Learned estimates of DFT results (not simulated directly):

ordered CaCd0.5Zn0.5S2 (I-42m) / ML-r2SCAN+rVV10 / Tr(κ_L)/3 of the isotopically pure material at 300 K (BTE, r2SCAN functional) 3.3 W/(m K)
ordered Cs0.5K0.5FeS2 (C2), at T = 300 K / ML-r2SCAN / lattice contribution to thermal conductivity in the isotopically pure limit 0.89 W/(m K)
Li11TiSb5 (Cm) / ML-r2SCAN / Tr(κ_L)/3 of the isotopically pure material at 300 K (BTE, r2SCAN functional) 1.72 W/(m K)
Bi3TiNbO9 (I4mm), at T = 300 K / ML-r2SCAN / lattice contribution to thermal conductivity in the isotopically pure limit 2.02 W/(m K)
K7ScMnBe3Te9 (P-42m) / ML-r2SCAN+rVV10 / Tr(κ_L)/3 of the isotopically pure material at 300 K (BTE, r2SCAN functional) 1.33 W/(m K)
AgIn2AsS2 (I-4m2) / ML-r2SCAN+rVV10 / Tr(κ_L)/3 of the isotopically pure material at 300 K (BTE, r2SCAN functional) 1.30 W/(m K)
PdP2O7 (P21/c), at T = 300 K / ML-r2SCAN / lattice contribution to thermal conductivity in the isotopically pure limit 6.6 W/(m K)
SrRhAtO6 (P312), at T = 300 K / ML-r2SCAN / lattice contribution to thermal conductivity in the isotopically pure limit 5.8 W/(m K)